ML estimates for possibly hypothetical materials (not first-principles results)

Calculations on a neutral oxygen-site vacancy in Sr3Nb5O15 in No. 127 (O-rich limit) with ML-r²SCAN yield a defect formation enthalpy ΔHf of 5.67 eV.

With ML-r²SCAN, we obtain for Ba2La2Sc2Bi2O11 in R3c an isotopically pure average lattice thermal conductivity at 300 K (r2SCAN, BTE) of 1.40 W m-1 K-1.

Calculations on Lu6Te2S in No. 2 with ML-vdW-DF3-opt2 yield an enthalpy of formation of -0.98 eV/atom.

Calculations on a-GeSbSe (atomic ratio Ge:Sb:Se = 18:22:60) with ML-r2SCAN+D3 (remark: a learned potential made the glass) yield a formation energy E_f of -0.17 eV/atom.

Calculations on Cs4LaCe3S8 in No. 166 with ML-HSE yield an estimated band gap Eg of 2.81 eV.

With ML-r²SCAN, we obtain for Sr3Hf2TiO9 in No. 164 an estimated band gap Eg of 3.25 eV.

With ML-r²SCAN, we obtain for SiO2 covered by crystalline IrNi (remark: a learned potential made the glass; this method failed a lab check) an EWF of 4.96 eV.

With an ML model of the study of adsorption in HSE06 (starting from r2SCAN+rVV10's structures), we obtain for a (111)-oriented surface of UN2 in No. 225 an E_ads(H) from HSE06 of -1.27 eV.

Calculations on the (001) surface of Zn11V6O26 in P-1 with ML-r2SCAN+U yield a γ_surf of 0.74 J m⁻².

Calculations on V2Co2GaSb in No. 122 (temperature: 300) with ML-r²SCAN yield an isotopically pure average lattice thermal conductivity at 300 K (r2SCAN, BTE) of 16.5 W m-1 K-1.

With an ML model of the study of adsorption in HSE06+D4 (starting from r2SCAN+rVV10's structures), we obtain for the (103) surface of La2Cu4Sn3As in P4mm an adsorption energy of sulfur from HSE06 with the D4 dispersion correction of -1.73 eV.

Calculations on P-3m1 MgBe2N2(0001) on Fm-3m CaF2(111) with ML-r2SCAN+rVV10 with HSE06 band edges yield a valence band step from CaF2 to MgBe2N2 of 5.36 eV.